* LiAl$_{5}$S$_{8}$ (F-43m), Dy$_{Li}$, under the most favorable growth conditions for the defect: ML-r²SCAN+rVV10 with HSE06 band edges (remark: further charges may be stable) formation energy (E$_{F}$ = E$_{g}$/2) 0.41 eV
* amorphous Zr0.8Ta0.2O2.1 on 3C-SiC: ML-r²SCAN with hybrid band edges (remark: a learned potential made the glass; this method failed a lab check) conduction band lineup (Zr$_{0.8}$Ta$_{0.2}$O$_{2.1}$ measured from 3C-SiC) 1.76 eV
* Ge$_{11}$As$_{57}$S$_{32}$ glass (at.%): an ML model of a learned potential mass density (ρ) 3.72 g/cm^3
* WSSe monolayer (Se side down) in contact with ruthenium(0001): ML-r²SCAN+rVV10 ideal work of separation (unrelaxed) 1.27 J/m^2
* La6Pt13Zn4 (Im-3m): ML-r²SCAN plasma energy 2.66 eV
* Nb$_{2}$AlC contact to AlGaN$_{2}$(000-1): ML-r²SCAN with HSE06 band edges (remark: this method failed a lab check) n-SBH 1.90 eV
* monoclinic gallium oxide (100)/zirconium silicate (100) heterojunction: ML-r²SCAN+rVV10 with HSE06 band edges valence band lineup (Ga$_{2}$O$_{3}$ measured from ZrSiO$_{4}$) 0.66 eV
* Mg6MnNiO8 (Cmcm): ML-r²SCAN+U m$_{h}$* 3.5 m_0